Estimated by a model fitted to DFT

Compound; Space group; Case; Method; Remark; Result
zinc-blende CdTe; F-43m; vacancy of Te next to interstitial Be; surrogate hybrid DFT (HSE06); shallow levels aren't counted; transition level above valence band (+1/0) 1.43 eV
alpha-Al2O3; -; O self-interstitial adjacent to O-site C; estimated hybrid DFT (HSE06); shallow levels aren't counted; transition level above valence band (-1/-2) 5.37 eV